Estimates, from a fitted model

# ML-estimated melting point T_m [kelvin]; ML-estimated bulk modulus [GPa]; ML-estimated thermal conductivity κ [W/(cm K)]; ML-estimated shear modulus [GPa]
Mn2In2SnBi2Te9 = 915 33 0.0068 17.6
Ba2CF5 = 1149 43 0.015 18.0
Tl3SbSe3 = 624 19 0.0032 6.4
HfRu2 = 2343 240 0.11 75
HoPtPb = 1701 110 0.12 46.6
Ca2PtO5 = 1807 120 0.047 56
Ta2ZrSn = 2196 150 0.14 59
ZrAg2F6 = 836 54 0.009 13.8